Surrogate-model predictions

| compound | functional | remark | work of separation [J m-2] |
|---|---|---|---|
| rhombohedral Pt3Te4(0001) with a rhombohedral Pt2Te3(0001) overlayer | surrogate r²SCAN+rVV10 | - | 0.6 |
| orthorhombic zirconium digermanide (021) with a tetragonal molybdenum monoboride (001) overlayer | surrogate r²SCAN+rVV10 | - | 2.5 |
| rhombohedral indium monoselenide (0001) with a tetragonal barium triselenide (101) overlayer | surrogate r²SCAN+rVV10 | - | 0.3 |
| cubic gallium antimonide (110) with an orthorhombic vanadium monoboride (111) overlayer | surrogate r²SCAN+rVV10 | this method failed a lab check: work of separation | 1.9 |
| titanium aluminide (101)/YB-terminated aluminium diboride-type yttrium diboride (11−21) | surrogate r²SCAN+rVV10 | this method has passed no lab check, and failed one on pairs that react | 3.2 |
| monoclinic ditellurium pentoxide (100) with a tetragonal molybdenum dioxide (100) overlayer | surrogate r²SCAN+rVV10 | this method failed a lab check: work of separation | 1.7 |
| orthorhombic indium monosulfide (010) with a cubic HfW2(111) overlayer | surrogate r²SCAN+rVV10 | this method failed a lab check: work of separation | 3.6 |
| tetragonal CuAu(101) with a cubic tantalum(110) overlayer | surrogate r²SCAN+rVV10 | - | 3.9 |
| Fm-3m Pt(111) on Fd-3m YIr2(100) | surrogate r²SCAN+rVV10 | - | 4 |
| cubic vanadium(100) with a cubic TiRu(110) overlayer | surrogate r²SCAN+rVV10 | - | 4.4 |
| cubic zinc sulfide (110) with a cubic YbHg(110) overlayer | surrogate r²SCAN+rVV10 | this method failed a lab check: work of separation | 1.5 |
| titanium aluminide (101)/orthorhombic perovskite-type lanthanum indate (100) | surrogate r²SCAN+rVV10 | this method failed a lab check: a work of adhesion's change between two substrates | 2.7 |
| P63/mmc MnAs(10-11) on Imma Ca3GeO(121) | surrogate r²SCAN+rVV10 | this method failed a lab check: work of separation | 1.5 |
| tetragonal tin(IV) fluoride (001) with a tetragonal Pd4Se(100) overlayer | surrogate r²SCAN+rVV10 | this method failed a lab check: work of separation | 0.5 |
| Pm-3m LaMg(110) on Pbam Ru5Si3(110) | surrogate r²SCAN+rVV10 | - | 3.5 |
| hexagonal zirconium(0001) with an orthorhombic ditungsten carbide (010) overlayer | surrogate r²SCAN+rVV10 | - | 5.1 |
| P42/mnm RuO2(100) on P42/mnm TiO2(100) | surrogate r²SCAN+rVV10 | this method failed a lab check: work of separation | 2.7 |
| P63/mmc Re(10-10) on Pm-3m VRh3(110) | surrogate r²SCAN+rVV10 | - | 5.1 |
| orthorhombic potassium peroxide (110) with an orthorhombic molybdenum diphosphide (010) overlayer | surrogate r²SCAN+rVV10 | this method failed a lab check: work of separation | 0.9 |
| Pd(111) on Nb-ended NbB2(0001) (aluminium diboride structure) | surrogate r²SCAN+rVV10 | this method has passed no lab check, and failed one on pairs that react | 5.6 |
| Pm-3m NdB6(111) on Pnnm FeP2(001) | surrogate r²SCAN+rVV10 | this method failed a lab check: work of separation | 2.1 |
| rhombohedral gallium oxide (01-12) with an orthorhombic gadolinium orthogallate (100) overlayer | surrogate r²SCAN+rVV10 | - | 1.7 |
| orthorhombic silicon diselenide (100) with a cubic YPt3(111) overlayer | surrogate r²SCAN+rVV10 | this method failed a lab check: work of separation | 0.7 |
| cubic ZrW2(110) with a cubic TbHg(110) overlayer | surrogate r²SCAN+rVV10 | - | 3.4 |
| rhombohedral Ba2NF(0001) with a hexagonal Pt2Si3(0001) overlayer | surrogate r²SCAN+rVV10 | this method failed a lab check: work of separation | 1.1 |
| cubic lead telluride (100) with a cubic NdPt2(111) overlayer | surrogate r²SCAN+rVV10 | this method failed a lab check: work of separation | 1.7 |
| orthorhombic nickel monoboride (010) with a cubic LaPt2(111) overlayer | surrogate r²SCAN+rVV10 | - | 2.9 |
| monoclinic arsenic telluride (100) with an orthorhombic palladium tetrafluoride (100) overlayer | surrogate r²SCAN+rVV10 | - | 1.1 |
| Ni(111) on CeO2(111) (fluorite structure) | surrogate r²SCAN+rVV10 | this method failed a lab check: a work of adhesion's change between two substrates | 1.9 |
| tetragonal barium titanate (110) with a trigonal Co2AlSi2(01-11) overlayer | surrogate r²SCAN+rVV10 | this method failed a lab check: work of separation | 1.3 |
| Pm-3m Sc3InN(111) on Fd-3m LaRh2(110) | surrogate r²SCAN+rVV10 | - | 3.5 |
| tetragonal Rb2CaH4(001) with a cubic MgAu(110) overlayer | surrogate r²SCAN+rVV10 | this method failed a lab check: work of separation | 0.4 |